Machine-learning estimates, not calculations

Compound; Space group; Case; Functional; Remark; Result
monoclinic HfO2; -; Se_O substitution paired with a Li_i interstitial; estimated HSE06; shallow levels aren't counted; transition level below conduction band (+7/+5) 5.16 eV
4H-SiC; P63mc; P_Si-Sn_C pair; ML-HSE06; shallow levels aren't counted; +2/+1 transition level relative to the CBM (downward) 2.99 eV
wurtzite GaN; -; F on the N sublattice paired with a single Si atom replacing N at nearest-neighbour distance; ML-HSE06; shallow levels aren't counted; E_C − ε(+1/-1) 0.31 eV
alpha-Al2O3; -; N occupying one O site next to one B atom in place of a host Al atom; ML-predicted HSE06; shallow levels aren't counted; +1/0 level below the conduction band minimum 6.14 eV